Machine-learning estimates for known or invented materials (not first-principles results):

When a neutral vacancy on the N sublattice in La5Zr3N8 (R-3m) (N-rich) is calculated with ML-r²SCAN, the ΔEf is 3.5 eV.

When AlO2H (21-34) (R-3m) is calculated with ML-r²SCAN, the specific surface energy is 1.1 J/m2.

When ScZrRh6 (P4/mmm) is calculated with ML-r²SCAN, the room-temperature resistivity is 15 uOhm cm.

We ran ML-HSE06 on NaTePF10 (P21) and found that its predicted VBM–CBM gap is 6.9 eV.